A fitted model's guesses for real and hypothetical materials (not simulated directly)

We ran ML-r2SCAN with HSE06 band edges on Si (110) contacted by YGa₂, with Ba segregated at the interface (remark: this method failed a lab check) and found that its electron barrier is 0.46 eV.